Estimates, from a fitted model

# ML-estimated band gap [eV]
CoN2C1.94F0.06S2: 3.0
monoclinic KCl0.85Br0.15O3 [P2_1/m]: 7.0
DyRhO3: 1.8
KMg2BO3F2: 7.7
Ca2AsP3O12: 6.1
Li0.5Ge0.8Si0.2Pb1.75S4: 2.1
LiCaGd2N3: 1.8
Sn2SbS1.85Se0.15I3: 1.6
tetragonal EuTa2BiO8 [I4_1/amd]: 3.6
MgAlGaTe4: 2.0
Pb0.67Na0.33Se: 0.8
Sr5Ir3O16: 0.62
Sb25FeS39: 1.4
Zn0.79Mg0.21Se: 2.9
EuErAuS3: 1.8
Sr2TaBiO6: 3.0
AlGaS3: 3.4
InTe0.25O0.75I [P3m1]: 1.9
Ba1.66Sr0.34LaRuO6: 1.3
ZnGdRb0.2Cs0.8S3: 3.6
Cr0.4B2Mo0.6I2O11: 2.6
NaIn5Se8: 1.8
PrBr2.97Cl0.03: 4.7
Ba0.01Sr0.99TlVO4: 3.1
cubic K2TeI2Br4 [Fm-3m]: 1.7
Sr0.6Ca2.4N2: 1.9
Sr3In3As5: 0.59
Rb2CsTaS4: 3.4
PbS0.7O0.3: 0.9
Fe0.17Hf0.2Zr0.8Se2: 0.40
Na2MgGe2S6 [Cc]: 3.0
Ni2AsHO5: 3.6